Estimates for ideal, clean interfaces

Compound; Functional; Remark; Ideal work of separation [J/m^2]
cubic YIr2 (110)/L12 HfIr3 (110); ML-estimated r2SCAN+rVV10; -; 5.61
orthorhombic BaBr2 (100)/antiperovskite Na3OCl (100); ML-estimated r2SCAN+rVV10; -; 0.71
Fd-3m YIr2(110) on Immm Ti3B4(001); ML-estimated r2SCAN+rVV10; -; 4.34
B2 YAg (110)/cubic LaMg (100); ML-estimated r2SCAN+rVV10; -; 1.59
α-Pa (110)/cubic CoGa (110); ML-estimated r2SCAN+rVV10; -; 4.04
hexagonal NbB2 (10-11)/β′-NbRu (101); ML-estimated r2SCAN+rVV10; -; 4.29
tetragonal Mo2B (211)/bcc Li (110); ML-estimated r2SCAN+rVV10; -; 2.28
trigonal Ti2O (01-11)/orthorhombic RuAs2 (010); ML-estimated r2SCAN+rVV10; this method failed a lab check: work of separation; 2.93
monoclinic Pb2O3 (10-2)/hexagonal Li3P (10-10); ML-estimated r2SCAN+rVV10; -; 1.19
D022 NbGa3 (001)/tetragonal TiAl3 (101); ML-estimated r2SCAN+rVV10; -; 3.09
I4/mcm Cr5B3(112) on Pnma Ru2Si(100); ML-estimated r2SCAN+rVV10; -; 5.63
pyrochlore Bi2Ir2O7 (111)/rhombohedral BaTiF6 (11-20); ML-estimated r2SCAN+rVV10; this method failed a lab check: work of separation; 0.91